Output of a DFT surrogate (not calculations)

K2Rb4Si2NiO8 [P-1] by ML-HSE06, on the structure from r2SCAN+U => optical permittivity ε_opt 2.53
Hf3Y4O12 [P-1], substitutional N on the O site (N_O) by ML-r2SCAN with HSE06 band edges (remark: further charges may be stable) => (0/1−) defect level above the top of the valence band 2.16 eV
CuInGeSe4 [I-4], Sn on In's site by ML-DFT-HSE06 (remark: further charges may be stable) => (0/1−) defect level above the top of the valence band 1.46 eV
CaB2O4 (calcium metaborate) [P21/c], substitutional Si on the B site (Si_B) by an ML model of the study of a defect (r2SCAN, against HSE06's band edges, with one trapped carrier's self-interaction removed) (remark: further charges may be stable) => E_form (mid-gap Fermi level, growth conditions favoring the defect) 1.11 eV
ThCo2As2 [Pnma] by ML-DFT-HSE06 => predicted bandgap energy 0.00 eV
Mg2KCsAs2P3 [P-1] by ML-r2SCAN+rVV10 => electron effective mass 0.68 m_e
Ti6KC4O4 [P21/m], (001) slab by ML-DFT-r2SCAN => work function 1.37 eV
a-Si–N–H (49 at.% Si, 26 at.% N and 25 at.% H, ρ = 2.273 g/cm³) by ML-DFT-r2SCAN (remark: a learned potential made the glass) => ε_s 9.7
K10Y3Lu2Pu5O30 [P1] by ML-DFT-HSE06 => predicted bandgap energy 2.80 eV
InxGa1−xSb (x = 0.625)/AlAs1−xSbx (x = 0.75) heterojunction (substrate: Ge(110)) by ML-HSE06 with spin–orbit coupling (remark: this method failed a lab check) => conduction-band edge of the second layer above that of the first layer 0.27 eV
rhombohedral SnSb2Te4 (0001) covered by β-Ta2N (10-10) by ML-r2SCAN+rVV10 with HSE06 band edges (remark: this method failed a lab check) => n-type Schottky barrier height -0.07 eV
Cu with Br in solid solution (500 K) by ML-DFT-r2SCAN => grain-boundary segregation free energy ΔG_seg -1.15 eV
crystalline WSb gate on a-ZrO2, with 7 O/nm² at the interface by ML-DFT-r2SCAN (remark: a learned potential made the glass) => work of separation W_sep without relaxation 1.86 J/m²
a-Y0.4Nb0.28Al0.26Zr0.06O1.81 by ML-DFT-r2SCAN (remark: a learned potential made the glass) => ε_s 18.4
Zn7Hg8MgO16 [C2/m] by ML-DFT-HSE06 => predicted bandgap energy 2.21 eV
GaNi2Si [P4/mmm], pair of Ni_Si and Si_Ni antisite defects, charge: 0 by ML-DFT-r2SCAN => antisite pair formation energy (nearby sites) 1.29 eV